- Si5N6O25 [P-1], neutral vacancy on the O sublattice (V(O)): ML-DFT (r2SCAN) change in net magnetic moment per vacancy -0.01 μB
- Ti4PbMg3O12 [Pm], neutral vacancy on the O sublattice (V(O)): ML-DFT (r2SCAN) change in net magnetic moment per vacancy 0.00 μB
- LiAg3Se2 [Ibam], neutral Se vacancy: ML-DFT (r2SCAN) change in net magnetic moment per vacancy 0.00 μB
- CdSr3S4 [R-3m], neutral vacancy on the S sublattice (V(S)): ML-r2SCAN+rVV10 change in net magnetic moment per vacancy 0.00 μB
- CdSnSb2 [I-42d], neutral Cd vacancy: ML-r2SCAN+rVV10 change in net magnetic moment per vacancy 0.00 μB
- Cu2HgScTe3S [Cm], neutral Cu vacancy: ML-r2SCAN+rVV10 change in net magnetic moment per vacancy 0.00 μB
- ScPt [Cmm2], neutral Sc vacancy: ML-DFT (r2SCAN) change in net magnetic moment per vacancy 0.00 μB
- Mo2Th2C3 [C2/m], neutral vacancy on the C sublattice (V(C)): ML-DFT (r2SCAN) change in net magnetic moment per vacancy 0.00 μB